# Surrogate-model predictions

Task: estimate the ML-r2SCAN with HSE06 band edges result for AuPb3 in contact with aluminum nitride (000-1) (remark: this method failed a lab check).
Answer: φBn 3.7 eV

Task: estimate the ML-r2SCAN with HSE06 band edges result for SrGe on AlGaN2(0001) (remark: this method failed a lab check).
Answer: φBn 0.8 eV

Q: What does ML-r2SCAN with HSE06 band edges give for WIr3 in contact with diamond(110) (remark: this method failed a lab check)?
A: The φBn is 4.3 eV.

Task: estimate the ML-r2SCAN with HSE06 band edges result for ZrW2 in contact with silicon(100), with Hf segregated at the interface (remark: this method failed a lab check).
Answer: φBn 0.3 eV

Q: What does ML-r2SCAN with HSE06 band edges give for YNi in contact with gallium nitride (000-1) (remark: this method failed a lab check)?
A: The φBn is 0.5 eV.

Q: What does ML-r2SCAN with HSE06 band edges give for NbCrN in contact with AlGaN2(10-10) (remark: this method failed a lab check)?
A: The φBn is 1.7 eV.

Task: estimate the ML-r2SCAN with HSE06 band edges result for rhodium dioxide in contact with zinc selenide (001) (remark: this method failed a lab check).
Answer: φBn 2.1 eV

Q: What does ML-r2SCAN with HSE06 band edges give for thulium in contact with gallium nitride (000-1) (remark: this method failed a lab check; 4f levels left out)?
A: The φBn is 0.3 eV.

Q: What does ML-r2SCAN with HSE06 band edges give for titanium carbide in contact with zinc selenide (001) (remark: this method failed a lab check)?
A: The φBn is 0.6 eV.

Q: What does ML-r2SCAN with HSE06 band edges give for FeGe on InAlAs2(001) (remark: this method failed a lab check)?
A: The φBn is 0.6 eV.

Task: estimate the ML-r2SCAN with HSE06 band edges result for triiron silicide in contact with silicon(110), with Pt segregated at the interface (remark: this method failed a lab check).
Answer: φBn 0.6 eV

Task: estimate the ML-r2SCAN with HSE06 band edges result for Sc3RuC4 in contact with SiGe(100) (remark: this method failed a lab check).
Answer: φBn 0.4 eV

Q: What does ML-r2SCAN with HSE06 band edges give for Nb5Te4 in contact with silicon(110), with Ga segregated at the interface (remark: this method failed a lab check)?
A: The φBn is 0.5 eV.

Q: What does ML-r2SCAN with HSE06 band edges give for La2Sb in contact with aluminum nitride (000-1) (remark: this method failed a lab check)?
A: The φBn is 2.7 eV.

Task: estimate the ML-r2SCAN with HSE06 band edges result for Sc3RuC4 in contact with zinc selenide (001) (remark: this method failed a lab check).
Answer: φBn 0.5 eV

Q: What does ML-r2SCAN with HSE06 band edges give for VPt3 on GaN(0001) (remark: this method failed a lab check)?
A: The φBn is 1.2 eV.